CuGa2SbTe2 in I-4m2, (116)-oriented surface, from the bulk band edges
functional: ML-HSE06
E_vac − E_VBM: 4.9 eV

BaTi(BO3)2 in R-3, (10-14) surface, from the bulk band edges
functional: ML-r2SCAN
E_vac − E_VBM: 6.6 eV

BeMoO4 in F-43m, (110)-oriented surface, from the bulk band edges
functional: ML-HSE06
E_vac − E_VBM: 10.3 eV

Sr2FeO3Cl in P4/nmm, (101)-oriented surface, from the bulk band edges
functional: ML-r2SCAN+U
E_vac − E_VBM: 5.0 eV

Mg4Ta2S9 in P-3c1, (0001) surface, from the bulk band edges
functional: ML-r2SCAN
E_vac − E_VBM: 6.3 eV

KCa(NH2)3 in P21/c, (100)-oriented surface, from the bulk band edges
functional: ML-r2SCAN
E_vac − E_VBM: 3.7 eV

MgSiP2 in I-42d, (001) surface, from the bulk band edges
functional: ML-r2SCAN
E_vac − E_VBM: 5.9 eV

Ca2(O2)Cl2 in C2/m, (001) surface, from the bulk band edges
functional: ML-HSE06
E_vac − E_VBM: 8.3 eV

Cs2Li2PuO4 in C2/m, (20-1)-oriented surface, from the bulk band edges
functional: ML-r2SCAN
E_vac − E_VBM: 2.0 eV

BaTe in Fm-3m, (100)-oriented surface, from the bulk band edges
functional: ML-r2SCAN+rVV10
E_vac − E_VBM: 4.6 eV

alpha-Zn3V2O8, (101)-oriented surface, from the bulk band edges
functional: ML-r2SCAN
E_vac − E_VBM: 7.8 eV

Ge5TeSe4 in Cm, (010)-oriented surface, from the bulk band edges
functional: ML-r2SCAN+rVV10
E_vac − E_VBM: 4.6 eV